# Machine-learning estimates

According to ML-HSE06, GdPdSbO6 [P312] has a low-frequency dielectric constant of 12.8.

According to ML-r²SCAN, Mg2VN3 [Cmc21] has a low-frequency dielectric constant of 11.6.

At the ML-r²SCAN level, CsBF4 (cesium fluoroborate) [Pnma] shows a low-frequency dielectric constant of 5.00.

According to ML-r²SCANh, La(CN2)Br [P21/m] has a low-frequency dielectric constant of 13.2.

At the ML-r²SCAN+U and HSE06 level, LiPoO(PO4) [P3] shows a low-frequency dielectric constant of 14.6.

At the ML-r²SCAN+U+rVV10 and HSE06 level, VMo2Se2Te4 [P3m1] shows a low-frequency dielectric constant of 14.5.

According to ML-r²SCAN and r²SCAN+rVV10, CdSbO2F [Cc] has a low-frequency dielectric constant of 12.1.

According to ML-r²SCAN, BaAl2O3(TeO3) [P1] has a low-frequency dielectric constant of 10.4.

According to ML-r²SCAN and r²SCAN+rVV10, KRb3Hg3PbBr12 [P3121] has a low-frequency dielectric constant of 10.6.

At the ML-r²SCAN and r²SCAN+rVV10 level, ScF3 [R-3] shows a low-frequency dielectric constant of 6.47.

According to ML-PBEsol+U, Pu3Cr3FeHg3O19 [C2/c] has a low-frequency dielectric constant of 14.9.

According to ML-r²SCANh, CsRbAgIn3Te6 [C2/c] has a low-frequency dielectric constant of 11.1.

According to ML-HSEsol, Zn3BeSe4 [R3m] has a low-frequency dielectric constant of 8.6.

According to ML-r²SCAN+U, with HSE06's ε∞, NaCaMgFeSi4O12 [C2] has a low-frequency dielectric constant of 8.5.

According to ML-r²SCAN+U and HSE06, CoSnF7 [P21/c] has a low-frequency dielectric constant of 7.3.

At the ML-r²SCAN and HSE06 level, Sr2Fe2OTe2F2 [I4/mmm] shows a low-frequency dielectric constant of 15.6.

At the ML-r²SCAN and r²SCAN+rVV10 level, Tl2HfS3 [P21/m] shows a low-frequency dielectric constant of 25.8.

At the ML-r²SCAN and r²SCAN+rVV10 level, CsRb3Cu2P2 [Pm] shows a low-frequency dielectric constant of 10.9.

According to ML-r²SCAN, with HSE06's ε∞, Sc2WO5 [Pnma] has a low-frequency dielectric constant of 25.1.

At the ML-r²SCAN level, Ba2SrBeO4 [C2/c] shows a low-frequency dielectric constant of 21.1.

At the ML-r²SCAN and r²SCAN+rVV10 level, Ca17Sn4Se18S3 [P-1] shows a low-frequency dielectric constant of 24.4.

According to ML-r²SCAN and r²SCAN+rVV10, ordered Sr0.5Ca2.5Sb2 [P-3m1] has a low-frequency dielectric constant of 15.6.

At the ML-r²SCAN level, BaAlH5 [Pbcm] shows a low-frequency dielectric constant of 12.9.

According to ML-r²SCAN, LaScN2F4 [Pc] has a low-frequency dielectric constant of 10.1.